Crystal & Space group & System & Theory & Remark & Result \\
\hline
Ag3 Rb1 S2 & P-3m1 & temperature: 300 & ML-r2SCAN & - & κ_L (avg., isotopically pure, 300 K, r2SCAN-BTE) 0.64 W m⁻¹ K⁻¹ \\
F1 Mg2 N1 & I4_1/amd & oxygen dopant on a nitrogen site (O_N) & ML-HSE06 & further charges may be stable & trap level E_t − E_v (+/0) 3.61 eV \\
Si0.5625Ge0.4375/In0.4375Al0.5Ga0.0625P on Si0.25Ge0.75(001) & - & - & ML-HSE06 + spin-orbit coupling & this method failed a lab check & valence band step from the second layer to the first layer 0.83 eV \\
Si1−xGex (x = 0.75)–GaP1−xSbx (x = 0.5) heterointerface (substrate: Ge(110)) & - & - & ML-HSE06 + spin-orbit coupling & this method failed a lab check & valence band step from the second layer to the first layer 0.02 eV \\
Sc (0001) on top of BaWO4 (101) & - & - & ML-r2SCAN+rVV10 with HSE06 band edges & - & Schottky barrier height for electrons 0.93 eV \\
a-As23Se58S19 (at.%) & - & - & ML-r2SCAN+rVV10 & a learned potential made the glass & formation energy E_f 0.03 eV atom⁻¹ \\
hexagonal Mg (10-11) covered by hexagonal NbSi2 (10-11) & - & - & ML-r2SCAN+rVV10 & this method failed a lab check & W_sep 2.12 J m-2 \\
Ca1 Ni2 Si3 & P-1 & - & ML-r2SCAN & - & plasma energy 3.60 eV \\
(1 3 0) Hf1 N3 U2 surface & Immm & - & ML-r2SCAN & - & surface energy γ 1.60 J m-2 \\
Cr1 Ga2 In1 S6 & C2/c & - & ML-r2SCAN & - & formation energy -0.84 eV atom⁻¹ \\
amorphous Ga40Hf25Zn18Si17 oxide & - & - & ML-r2SCAN+rVV10 & a learned potential made the glass & elastic modulus 106 GPa \\
Cs3Mn3Al2Zn3S12 & P1 & - & ML-r2SCAN+rVV10 & - & average electron effective mass 5.8 m₀ \\
cubic Si (111) covered by tetragonal AgGaS2 (101), fit 3 & - & - & ML-r2SCAN+rVV10 & this method failed a lab check & W_sep 1.72 J m-2 \\
a-In2O3–SnO2–Ga2O3 (53.7 mol% In2O3, 37.4 mol% SnO2, 8.9 mol% Ga2O3) & - & - & ML-r2SCAN+rVV10 & a learned potential made the glass & dens. 6.67 g/cc \\
a-(TiO2)0.817(Nb2O5)0.166(Ta2O5)0.018 & - & - & ML-r2SCAN+rVV10 & a learned potential made the glass & elastic modulus 106 GPa \\
C13H8Br2O & Ccc2 & neutral hydrogen vacancy (V_H), under hydrogen-rich conditions & ML-r2SCAN & - & E_f 1.95 eV \\
Ca1 Mo2 Se6 Sr4 Zr2 & P-4m2 & neutral molybdenum vacancy (V_Mo), under molybdenum-rich conditions & ML-r2SCAN & - & E_f 0.47 eV \\
a-Ge32Se49S19 (at.%) & - & - & ML-r2SCAN+rVV10 & a learned potential made the glass & formation energy E_f -0.21 eV atom⁻¹ \\
(0 0 1) La2 Te3 surface & C2/m & from the bulk band edges & ML-HSE06 & - & ionization potential (IP) 5.35 eV \\
(1 0 2) Li1 Na1 Te1 surface & P4/nmm & - & ML-r2SCAN & - & ionization potential (IP) 4.64 eV \\
B4 Ba1 O7 & Pmn2_1 & - & ML-r2SCAN+rVV10 & - & elastic shear modulus 126 GPa \\
(0 0 1) In1 La1 Sr2 surface & P4/mmm & - & ML-RPBE & - & O adsorption energy (RPBE) -2.71 eV \\
Mo (110) on top of PbO (001) & - & - & ML-r2SCAN+rVV10 with HSE06 band edges & - & Schottky barrier height for electrons 0.60 eV \\
As1 O6 Sc1 Sr2 & C2/m & - & ML-HSE06 & - & estimated band gap 5.46 eV \\
orthorhombic InS (100) covered by rhombohedral LaAlO3 (01-12) & - & - & ML-r2SCAN+rVV10 & this method failed a lab check & W_sep 1.03 J m-2 \\
Ir & Im-3m & dilute Zr dopant & ML-r2SCAN & - & enthalpy of dissolution of the solute from its elemental form -2.46 eV \\
crystalline Sc3Zr on amorphous ZrO2 & - & - & ML-r2SCAN & a learned potential made the glass; this method failed a lab check & gate electrode EWF 3.48 eV \\
monolayer Bi2Te3 in contact with Cr (100) & - & - & ML-r2SCAN+rVV10 & - & unrelaxed work of separation W_sep 4.30 J m-2 \\
La3In on Si (100) & - & - & ML-r2SCAN with HSE06 band edges & this method failed a lab check & Schottky barrier height for electrons 0.11 eV \\
Hf1 O6 Sc1 Sr2 & C2/m & neutral oxygen vacancy (V_O), under oxygen-rich conditions & ML-r2SCAN & - & E_f -0.04 eV \\
Ti8 V1 Y2 & Pc & - & ML-r2SCAN & - & plasma energy 1.42 eV \\
Dy1 Pt1 Sn1 & Pnma & - & ML-r2SCAN & - & bulk resistivity at room temperature 32.6 μΩ cm \\